Machine-learning estimates, not calculations

Q: What does estimated r²SCAN+rVV10 give for a tetragonal PrOCl(001)/palmierite-type Ba$_{3}$P$_{2}$O$_{8}$(0001) stack?
A: The work of separation is 0.24 J/m².

Q: What does estimated r²SCAN+rVV10 give for Fm-3m K2Pt(111) on R-3c NdAlO3(10-11)?
A: The work of separation is 0.93 J/m².

Q: What does estimated r²SCAN+rVV10 give for an orthorhombic AuSn$_{4}$(001)/fcc Au(100) stack?
A: The work of separation is 1.75 J/m².

Task: estimate the estimated r²SCAN+rVV10 result for C2/m NbSb2(20-1) on Pm-3m HfRu(100).
Answer: work of separation 3.09 J/m²

Task: estimate the estimated r²SCAN+rVV10 result for P-6m2 LiPd(10-10) on Fm-3m CeO2(111) (remark: this method failed a lab check: work of separation).
Answer: work of separation 1.5 J/m²

Q: What does estimated r²SCAN+rVV10 give for P63/mmc TaS2(0001) on P-6m2 WC(10-10)?
A: The work of separation is 0.62 J/m².

Task: estimate the estimated r²SCAN+rVV10 result for a tetragonal SrGa$_{4}$(101)/hexagonal MoS$_{2}$(0001) stack (remark: this method failed a lab check: work of separation).
Answer: work of separation 0.91 J/m²

Q: What does estimated r²SCAN+rVV10 give for a cubic Fe(111)/rhombohedral KErS$_{2}$(0001) stack (remark: this method failed a lab check: work of separation)?
A: The work of separation is 0.25 J/m².

Q: What does estimated r²SCAN+rVV10 give for Pm-3m HoHg(100) on Amm2 BaTiO3(100) (remark: this method failed a lab check: work of separation)?
A: The work of separation is 2.77 J/m².

Task: estimate the estimated r²SCAN+rVV10 result for MoN(0001) (δ-MoN structure) with a TiAl(101) overlayer (remark: this method has passed no lab check, and failed one on pairs that react).
Answer: work of separation 5.2 J/m²

Q: What does estimated r²SCAN+rVV10 give for a hexagonal VP(10-10)/tetragonal InGaSb$_{2}$(001) [zincblende (100)] stack (remark: this method failed a lab check: work of separation)?
A: The work of separation is 1.14 J/m².

Q: What does estimated r²SCAN+rVV10 give for a cubic BaS(100)/cubic SrSe(100) stack?
A: The work of separation is 0.95 J/m².

Task: estimate the estimated r²SCAN+rVV10 result for a cubic TaN(100)/fcc Th(111) stack.
Answer: work of separation 2.48 J/m²

Q: What does estimated r²SCAN+rVV10 give for a rhombohedral BiAlO$_{3}$(11-20)/rhombohedral LaAlO$_{3}$(10-14) stack?
A: The work of separation is 3.67 J/m².

Q: What does estimated r²SCAN+rVV10 give for a trigonal La$_{2}$O$_{2}$S(01-11)/tetragonal AgAlS$_{2}$(110) stack?
A: The work of separation is 0.72 J/m².

Q: What does estimated r²SCAN+rVV10 give for an orthorhombic TiSi(110)/cubic CsBr(110) stack (remark: this method failed a lab check: work of separation)?
A: The work of separation is 0.58 J/m².

Q: What does estimated r²SCAN+rVV10 give for a cubic YPd$_{3}$(100)/orthorhombic Ru$_{5}$Si$_{3}$(100) stack?
A: The work of separation is 3.52 J/m².

Task: estimate the estimated r²SCAN+rVV10 result for Im-3m K(110) on P-6m2 NbN(10-12).
Answer: work of separation 1.34 J/m²

Q: What does estimated r²SCAN+rVV10 give for a hexagonal LaGa$_{2}$(0001)/hexagonal YGa$_{2}$(10-11) stack?
A: The work of separation is 2.19 J/m².

Task: estimate the estimated r²SCAN+rVV10 result for an orthorhombic Ca$_{3}$GeO(121)/monoclinic HfSe$_{3}$(001) stack.
Answer: work of separation 1.41 J/m²

Q: What does estimated r²SCAN+rVV10 give for a cubic MgPd(110)/α-Ti$_{3}$AlC$_{2}$(0001) stack?
A: The work of separation is 3.31 J/m².

Q: What does estimated r²SCAN+rVV10 give for a CrB-type NiB(111)/rhombohedral RbLuSe$_{2}$(10-14) stack (remark: this method failed a lab check: work of separation)?
A: The work of separation is 0.68 J/m².

Q: What does estimated r²SCAN+rVV10 give for a CsCl-type NdZn(100)/tetragonal NbPd$_{3}$(001) stack?
A: The work of separation is 3.56 J/m².

Q: What does estimated r²SCAN+rVV10 give for an orthorhombic SrZrO$_{3}$(010)/monoclinic Ga$_{4}$GeO$_{8}$(001) stack?
A: The work of separation is 2.05 J/m².